Provenance: each value below was estimated by a machine-learned model emulating the named method, and none was calculated or measured. Some random noise has been added.

The surrogate r2SCAN prediction for the film-substrate work of separation (including relaxation, with the impurity remaining on the surface where it is more stable) of ZrN(001) covered first with a sheet density of 8.6e14 N atoms per cm² and then with Li(110) (remark: not checked against measurements) is 2.3 J m⁻².
Here the segregation energy (dopant energy at the best interface site minus that inside the semiconductor) for the Na_i defect at the boundary between SiGe(100) and a film of NiSb (remark: an idealized interface) is given by surrogate r2SCAN as -1.9 eV.
Density functional theory with surrogate HSE06 puts the Eb (neutral pair from neutral constituents, positive = bound) for B on Ge's site next to W on Ge's site in alpha-quartz GeO2 (P3121) at 3.3 eV.
Result for Al-ended Ta₂AlC(0001) covered first with a sheet density of 7.2e14 Cr atoms per cm² and then with In(101) (remark: not checked against measurements), surrogate r2SCAN level, relaxed separation energy per unit area: 2.1 J m⁻².
The table lists the surrogate r2SCAN segregation energy per dopant atom for an extra Ag atom between lattice sites at the plane of contact between Zr₅Si₃ (Mn5Si3 type) and Si(111) (remark: an idealized interface) as -1.2 eV.
With exchange and correlation described by surrogate r2SCAN, the work of separation for Co(0001) bonded to WO₃(001) with F at a dose of 1.3e15 cm^-2 in between (remark: not checked against measurements) is 0.0 J m⁻².
Surrogate r2SCAN | a single Li interstitial placed at the Mg (hcp)-on-Si(111) interface (remark: an idealized interface) | segregation energy per atom (most stable interface position minus a position inside the semiconductor) | -0.4 eV
Here the relaxed separation work (lower of the values for leaving the impurity on the film or on the substrate) for SrO-ended SrTiO₃(001) coated with Ag(111), with an amount of Zr equivalent to 0.42 ML at the boundary (remark: not checked against measurements) is given by surrogate r2SCAN as 2.1 J m⁻².
The predicted relaxed film-substrate work of separation for Ti(0001) on Sr-ended SrHfO₃(010) with 9.5e14 atoms/cm² of H between them (remark: not checked against measurements), using surrogate r2SCAN, is 1.3 J m⁻².
